Predictions of a model fitted to DFT for materials that may not exist (not first-principles results).

With an ML model of a dielectric-dependent hybrid + spin-orbit coupling, we obtain for the AgTa$_{0.5}$Nb$_{0.5}$O$_3$/KTa$_{0.75}$Nb$_{0.25}$O$_3$ heterojunction (substrate: BaGeO$_3$(001)) (remark: this method failed a lab check) a CBM of KTa$_{0.75}$Nb$_{0.25}$O$_3$ relative to AgTa$_{0.5}$Nb$_{0.5}$O$_3$ of 0.01 eV.
With ML-r²SCAN, we obtain for Ba$_2$Ga$_6$IrPt [R$\bar{3}$m] an estimated VBM–CBM gap of 0.00 eV.